A fitted model's guesses for known or invented materials (not first-principles results)

We ran ML-DFT (r2SCAN) on Fe2Ni4N (space group Cmmm) and found that its total density of states (TDOS) at EF is 0.7 per eV per atom.